Formula; Symmetry; Method; Remark; Highest Γ-point phonon frequency [cm-1]
Co2Te3O8; C2/c, monoclinic; ML-r²SCAN+U; without LO-TO splitting; 758
RbF; Fm-3m; ML-r²SCAN; without LO-TO splitting; 153
GdKTe2; R-3m, rhombohedral; ML-r²SCAN+rVV10; without LO-TO splitting; 150
VAlTa2Mg4O11; P3, trigonal; ML-r²SCAN; without LO-TO splitting; 771
ZnSrBaS3; Pmn21, orthorhombic; ML-r²SCAN; without LO-TO splitting; 317
NbSrO2N; Ima2, orthorhombic; ML-r²SCAN; without LO-TO splitting; 937
Bi2O5S; P1, triclinic; ML-r²SCAN; without LO-TO splitting; 995
La3PtS5Cl9; C2/c; ML-r²SCAN+rVV10; without LO-TO splitting; 506
ZrBr2O6Ta2; P-3m1; ML-r²SCAN+rVV10; without LO-TO splitting; 888
BaCo6H9C3O16; P21/c, monoclinic; ML-r²SCAN; without LO-TO splitting; 3601
FeGaRb3Br9; P63, hexagonal; ML-r²SCAN+rVV10; without LO-TO splitting; 271
Pb3BiAuS5; Cm; ML-r²SCAN; without LO-TO splitting; 305
CuPdWO6; C2/c; ML-r²SCAN; without LO-TO splitting; 781
Sr2NCl; I23; ML-r²SCAN+rVV10; without LO-TO splitting; 428
C2H8N6O2; Pna21, orthorhombic; ML-PBE0; without LO-TO splitting; 3512
Mg2UMoO6; R3; ML-r²SCAN+U; without LO-TO splitting; 689